# Output of a DFT surrogate

We ran ML-HSE06 + spin-orbit coupling on the Si0.5Ge0.5/Al0.125Ga0.875As0.25P0.5Sb0.25 heterojunction, (110) orientation, at the in-plane lattice constant of Si0.875Ge0.125 (remark: this method failed a lab check) and found that its hole barrier from the first layer into the second is -0.06 eV.
We ran ML-HSE06 + spin-orbit coupling on the Cd0.3125Mg0.6875S/Si0.78125Ge0.21875 heterojunction, (110) orientation, at the in-plane lattice constant of Ge (remark: this method failed a lab check) and found that its hole barrier from the first layer into the second is -2.14 eV.
When the Al0.6875Ga0.3125Sb/Cd0.5625Mg0.4375Se heterojunction, (001) orientation, at the in-plane lattice constant of In0.125Al0.875Sb is calculated with ML-HSE06 + spin-orbit coupling (remark: this method failed a lab check), the hole barrier from the first layer into the second is 1.51 eV.
We ran ML-HSE06 + spin-orbit coupling on the Si0.21875Ge0.78125/Si0.71875Ge0.28125 heterojunction, (001) orientation, at the in-plane lattice constant of Si0.5Ge0.5 (remark: this method failed a lab check) and found that its hole barrier from the first layer into the second is 0.43 eV.
We ran ML-HSE06 + spin-orbit coupling on the CdSe/GaSb heterojunction, (001) orientation, at the in-plane lattice constant of GaSb (remark: this method failed a lab check) and found that its hole barrier from the first layer into the second is -1.42 eV.
When the GaAs/In0.0625Ga0.9375As heterojunction, (001) orientation, at the in-plane lattice constant of Al0.5Ga0.5As is calculated with ML-HSE06 + spin-orbit coupling (remark: this method failed a lab check), the hole barrier from the first layer into the second is -0.02 eV.
When the GaP/CdS heterojunction, (110) orientation, at the in-plane lattice constant of Ge is calculated with ML-HSE06 + spin-orbit coupling (remark: this method failed a lab check), the hole barrier from the first layer into the second is 0.96 eV.
We ran ML-HSE06 + spin-orbit coupling on the Si0.40625Ge0.53125Sn0.0625/Si0.875Zn0.125 heterojunction, (001) orientation, at the in-plane lattice constant of Si0.1875Ge0.8125 (remark: this method failed a lab check) and found that its hole barrier from the first layer into the second is 0.30 eV.
When the AlAs/AlAs0.25P0.75 heterojunction, (110) orientation, at the in-plane lattice constant of In0.8125Ga0.1875P is calculated with ML-HSE06 + spin-orbit coupling (remark: this method failed a lab check), the hole barrier from the first layer into the second is 0.20 eV.
We ran ML-HSE06 + spin-orbit coupling on Al0.5625Ga0.4375As0.3125Sb0.6875/GaSb on InAs(001) (remark: this method failed a lab check) and found that its hole barrier from the first layer into the second is -0.35 eV.
When the Cd0.9375Mg0.0625S/In0.3125Ga0.6875P heterojunction, (001) orientation, at the in-plane lattice constant of InAs is calculated with ML-HSE06 + spin-orbit coupling (remark: this method failed a lab check), the hole barrier from the first layer into the second is -1.14 eV.
We ran ML-HSE06 + spin-orbit coupling on the In0.0625Al0.5625Ga0.375As/In0.0625Al0.9375Sb heterojunction, (001) orientation, at the in-plane lattice constant of In0.625Al0.375As (remark: this method failed a lab check) and found that its hole barrier from the first layer into the second is -0.57 eV.
We ran ML-HSE06 + spin-orbit coupling on GaSb/Al0.5625Ga0.4375As0.4375Sb0.5625 on CdSe0.75Te0.25(110) (remark: this method failed a lab check) and found that its hole barrier from the first layer into the second is 0.37 eV.
We ran ML-HSE06 + spin-orbit coupling on the In0.625Al0.375As0.875Sb0.125/In0.25Al0.75As0.3125Sb0.6875 heterojunction, (001) orientation, at the in-plane lattice constant of GaSb (remark: this method failed a lab check) and found that its hole barrier from the first layer into the second is -0.14 eV.
We ran ML-HSE06 + spin-orbit coupling on the Ge/Si0.8125Ge0.125Sn0.0625 heterojunction, (001) orientation, at the in-plane lattice constant of Ge (remark: this method failed a lab check) and found that its hole barrier from the first layer into the second is 0.40 eV.
When the Al0.3125Ga0.6875P0.8125Sb0.1875/ZnS0.5625Te0.4375 heterojunction, (001) orientation, at the in-plane lattice constant of GaAs0.125P0.875 is calculated with ML-HSE06 + spin-orbit coupling (remark: this method failed a lab check), the hole barrier from the first layer into the second is 0.26 eV.